Estimates for ideal, clean interfaces

Within ML-r2SCAN+rVV10, cubic SrHg(100)/cubic ZrC(100) is found to have a work of separation of 1.4 J/m².
C2/m Ni3Sn4(100) on Fm-3m Co2MnAl(100) was studied in ML-r2SCAN+rVV10, where its work of separation equals 3.6 J/m².
Within ML-r2SCAN+rVV10, orthorhombic Pt2Ge3(201)/tetragonal Sr4As2O(001) (remark: this method failed a lab check: work of separation) is found to have a work of separation of 1.3 J/m².
cubic TiRu(100)/cubic LaPd3(100) was studied in ML-r2SCAN+rVV10, where its work of separation equals 5.2 J/m².
cubic LaCd(100)/monoclinic Nb2Se3(10-1) was studied in ML-r2SCAN+rVV10, where its work of separation equals 1.9 J/m².
Within ML-r2SCAN+rVV10, Fd-3m ScNi2(100) on Pm-3n V3Si(100) is found to have a work of separation of 4.8 J/m².
Within ML-r2SCAN+rVV10, emplectite BiCuS2(100)/rhombohedral KLaO2(10-14) is found to have a work of separation of 0.7 J/m².
Within ML-r2SCAN+rVV10, P42/mnm IrO2(101) on I4/m Nb5Se4(110) is found to have a work of separation of 2.3 J/m².
D03 Fe3Al(110)/cubic MgRh2O4(110) was studied in ML-r2SCAN+rVV10 (remark: this method failed a lab check: work of separation), where its work of separation equals 3.6 J/m².
cubic CdF2(111)/rhombohedral RbLuO2(10-14) was studied in ML-r2SCAN+rVV10, where its work of separation equals 0.9 J/m².
Within ML-r2SCAN+rVV10, Fm-3m Co2MnSi(110) on F-43m CdTe(110) (remark: this method failed a lab check: work of separation) is found to have a work of separation of 1.3 J/m².
Within ML-r2SCAN+rVV10, orthorhombic Cu2GeTe3(121)/monoclinic TaSe3(001) is found to have a work of separation of 0.5 J/m².
Within ML-r2SCAN+rVV10, hexagonal Zr3Al3C5(0001)/body-centered tetragonal In(001) is found to have a work of separation of 1.8 J/m².
Fm-3m Au(100) on Pm-3m BaNbO3(110) was studied in ML-r2SCAN+rVV10, where its work of separation equals 1.4 J/m².
rhombohedral B6As(10-11)/cubic BaF2(110) was studied in ML-r2SCAN+rVV10, where its work of separation equals 0.4 J/m².
Within ML-r2SCAN+rVV10, trigonal CaZn2As2(10-11)/cubic CuBr(100) is found to have a work of separation of 0.6 J/m².
cubic MgSe2(110)/trigonal ZrS2(0001) was studied in ML-r2SCAN+rVV10, where its work of separation equals 0.2 J/m².
orthorhombic CrB(021)/orthorhombic TiSi(210) was studied in ML-r2SCAN+rVV10, where its work of separation equals 4.5 J/m².
tetragonal LaOF(100)/perovskite YScO3(001) was studied in ML-r2SCAN+rVV10, where its work of separation equals 1.5 J/m².
Fd-3m Ti2C(110) on Pm-3m RuAl(110) was studied in ML-r2SCAN+rVV10, where its work of separation equals 4.2 J/m².
tetragonal Sn(101)/trigonal La2O3(01-11) was studied in ML-r2SCAN+rVV10 (remark: this method failed a lab check: work of separation), where its work of separation equals 0.7 J/m².
Within ML-r2SCAN+rVV10, I4/mmm La2BiO2(101) on P63/mmc Co(10-10) is found to have a work of separation of 1.9 J/m².
Within ML-r2SCAN+rVV10, Pm-3m ErMg(110) on Pbcn Mo2C(010) is found to have a work of separation of 3.7 J/m².
cubic Ir(110)/cubic Rb2S(110) was studied in ML-r2SCAN+rVV10 (remark: this method failed a lab check: work of separation), where its work of separation equals 1.6 J/m².